Surrogate-model predictions

crystal, functional, work of interfacial separation [J m⁻²]
hexagonal Ru (0001)/cubic HfIr3 (100), surrogate r2SCAN+rVV10, 5.51